Estimates, from a fitted model

Table. ML-estimated volume modulus [GPa].
hafnium monoxide | 230
Sb2Se4SO2F12 | 13
Fe7B3 | 220
Ti$_3$Si$_{0.72}$Ge$_{0.28}$C$_2$ | 180
BiSi$_2$ | 57
BaSrC$_2$O$_6$ | 54
CeOs | 120
NdAsPd | 100
LiHoCr$_4$O$_8$ | 180
Ba$_3$Co$_2$O$_6$ | 100
Yb$_2$BiSn$_2$ | 52
Ta$_2$SnC (No. 194) | 210
Sr11Ga6Te3O17 | 90
Pr$_2$Pt$_2$K$_7$ | 10
ScPt2.94Pd0.06 (Pm-3m) | 210
EuNiAg3 (I4mm) | 70